# ML estimates for known or invented materials (not first-principles results)

1. rocksalt titanium(II) sulfide(111) surface: ML-r²SCAN+rVV10 work function 4.84 eV